Surrogate-model predictions for materials that may not exist

Sr3Co2Si4S14 (space group Cm, no. 8) by ML-r²SCAN+U => bulk modulus K 33.6 GPa
Ru2P on GaN(0001) by ML-r²SCAN with HSE06 band edges (remark: this method failed a lab check) => E_c − E_F at the interface 0.92 eV
KZnAsSe3 (space group P2_1/m, no. 11), V_Se^{×} defect, μ_Se at the Se-rich limit by ML-r²SCAN+rVV10 => E_f 1.70 eV
Ca5Si2N6 (space group C2/m, no. 12), Ga_Si defect by ML-r²SCAN with HSE06 band edges (remark: further charges may be stable) => ε(0/−) − E_v 0.59 eV